Machine-learning estimates, not calculations

| formula | theory | remark | work per unit area to separate the interface into two free surfaces [J/m²] |
|---|---|---|---|
| MoGe2(001) (Pnma) on a NaCl(110) (Fm-3m) substrate | ML-predicted r2SCAN+rVV10 | this method failed a lab check: work of separation | 0.54 |
| Pm-3m LuMg(100) on I41/a CaZnF4(101) | ML-predicted r2SCAN+rVV10 | this method failed a lab check: work of separation | 2.89 |
| FeB(210) (Pnma) on an Y2C3(100) (I-43d) substrate | ML-predicted r2SCAN+rVV10 | - | 2.36 |
| P63/mmc Ti3SiC2(0001) on C2/m CuNbO3(021) | ML-predicted r2SCAN+rVV10 | this method failed a lab check: work of separation | 3.69 |
| Cmcm SrSn(111) on P-3m1 Co2AlSi2(0001) | ML-predicted r2SCAN+rVV10 | - | 1.72 |
| Nb3Si(110) (P4_2/n) on an Au(110) (Fm-3m) substrate | ML-predicted r2SCAN+rVV10 | - | 3.78 |
| TiSi2(010) (Cmcm) on a CaBr2(010) (Pnnm) substrate | ML-predicted r2SCAN+rVV10 | this method failed a lab check: work of separation | 0.6 |
| Ga(100) (Cmce) on a SnSb2Te4(0001) (R-3m) substrate | ML-predicted r2SCAN+rVV10 | this method failed a lab check: work of separation | 0.49 |